Estimated by a model fitted to DFT

{"formula": "tetragonal CuGaSe2(110) covered by cubic MgAg(100)", "xc": "estimated r²SCAN+rVV10", "remark": "this method failed a lab check: work of separation", "work of separation [J m⁻²]": 1.21}
{"formula": "hexagonal NbB2(0001) covered by hexagonal SrPd5(0001)", "xc": "estimated r²SCAN+rVV10", "work of separation [J m⁻²]": 5.31}
{"formula": "Pm-3m YZn(110) on F-43m CuBr(110)", "xc": "estimated r²SCAN+rVV10", "remark": "this method failed a lab check: work of separation", "work of separation [J m⁻²]": 1.76}
{"formula": "cubic LaAlO3(110) covered by cubic SrMg(110)", "xc": "estimated r²SCAN+rVV10", "remark": "this method failed a lab check: work of separation", "work of separation [J m⁻²]": 1.16}
{"formula": "rhombohedral Th3N4(01-15) covered by tetragonal TlInTe2(100)", "xc": "estimated r²SCAN+rVV10", "work of separation [J m⁻²]": 0.55}
{"formula": "hexagonal BN(0001) covered by tetragonal NbRu(111)", "xc": "estimated r²SCAN+rVV10", "remark": "this method failed a lab check: work of separation", "work of separation [J m⁻²]": 0.68}
{"formula": "β-Li3Sb(111) covered by tetragonal V3B2(110)", "xc": "estimated r²SCAN+rVV10", "remark": "this method failed a lab check: work of separation", "work of separation [J m⁻²]": 1.85}
{"formula": "tetragonal Ba4As2O(001) covered by bcc Cs(110)", "xc": "estimated r²SCAN+rVV10", "remark": "this method failed a lab check: work of separation", "work of separation [J m⁻²]": 0.34}
{"formula": "hexagonal TiB2(0001) covered by γ-Ni(111)", "xc": "estimated r²SCAN+rVV10", "work of separation [J m⁻²]": 5.7}
{"formula": "Pm-3m TiRu(100) on I4/m Hf5Te4(110)", "xc": "estimated r²SCAN+rVV10", "work of separation [J m⁻²]": 2.74}
{"formula": "rhombohedral InBO3(10-11) covered by tetragonal MoO2(101)", "xc": "estimated r²SCAN+rVV10", "remark": "this method failed a lab check: work of separation", "work of separation [J m⁻²]": 1.46}
{"formula": "cubic ZnSe(100) covered by tetragonal MgSiAs2(001)", "xc": "estimated r²SCAN+rVV10", "work of separation [J m⁻²]": 2.22}